tetragonal YIr2P2 [I4/mmm, no. 139] by ML-r2SCAN meta-GGA -> mean sound speed 3.17 km/s
triclinic C20H26MnBi4O12P2 [P-1, no. 2] by ML-r2SCAN+rVV10 -> minimum lattice thermal conductivity 0.735 W/(m K)
monoclinic Sr2GeSi3O10 [P21, no. 4], T/K = 300 by ML-r2SCAN meta-GGA -> median free path (heat carriers) 14.3 nm
orthorhombic Fe6SiB2 [Immm, no. 71] by ML-r2SCAN meta-GGA -> resistivity times mean free path 15.2 ×10⁻¹⁶ Ω m²
LaZr3F15 [P-1] by ML-r2SCAN+SOC -> valence spin splitting 0.00 meV
cubic PbLa2O4 [Fd-3m, no. 227] by ML-r2SCAN meta-GGA -> zero point energy 42.3 meV/atom
CaPdP2O7 [Imma], La on Ca's site, in the growth that favours it most by ML-r2SCAN with HSE06 band edges (remark: further charges may be stable) -> formation energy with Fermi level at valence band top (charge 0) 1.90 eV
rhombohedral Ba3LaInSe6 [R-3c, no. 167] by ML-r2SCAN+SOC -> conduction spin splitting coefficient α 0.0000 eV Å